Machine-learning estimates, not calculations

crystal & functional & remark & W_sep [J/m²] \\
\hline
Ta2Ni(101) deposited on Hf(10-10) & estimated r2SCAN+rVV10 & - & 4.47 \\
HfSi(110) deposited on HoTl(100) & estimated r2SCAN+rVV10 & - & 2.8 \\
BaNb7O9(001) deposited on c-BN(110) & estimated r2SCAN+rVV10 & this method failed a lab check: work of separation & 1.11 \\
Pnma TiB(101) on P63/mmc NbSe2(0001) & estimated r2SCAN+rVV10 & - & 2.87 \\
V(100) deposited on LiTaO3(11-20) & estimated r2SCAN+rVV10 & this method failed a lab check: work of separation & 2.49 \\
MnAs(10-10) deposited on ErAuSn(110) & estimated r2SCAN+rVV10 & this method failed a lab check: work of separation & 1.81 \\
PbClF(001) deposited on ScN(100) & estimated r2SCAN+rVV10 & - & 0.41 \\
Re(0001) bonded to WO2(100) & estimated r2SCAN+rVV10 & this method has passed no lab check, and failed one on pairs that react & 2.18 \\
MgAu(110) deposited on CaF2(111) & estimated r2SCAN+rVV10 & this method failed a lab check: work of separation & 0.66 \\
Ir(111) bonded to TiSi(210) & estimated r2SCAN+rVV10 & this method has passed no lab check, and failed one on pairs that react & 4.64 \\
Pd3Te2(010) deposited on Cr3C(010) & estimated r2SCAN+rVV10 & - & 3.64 \\
Ta(110) bonded to PdCoO2(01−11) & estimated r2SCAN+rVV10 & this method has passed no lab check, and failed one on pairs that react & 4.41 \\
Pm-3m FeNi3(111) on Fm-3m GeTe(100) & estimated r2SCAN+rVV10 & this method failed a lab check: work of separation & 2.38 \\
Pm-3m MgAu(110) on Pnma Cr3C(010) & estimated r2SCAN+rVV10 & - & 3.29 \\
tetragonal YSi2(101) deposited on GaAs(110) & estimated r2SCAN+rVV10 & this method failed a lab check: work of separation & 1.31 \\
YB12(110) deposited on GeSe(001) & estimated r2SCAN+rVV10 & this method failed a lab check: work of separation & 1.2 \\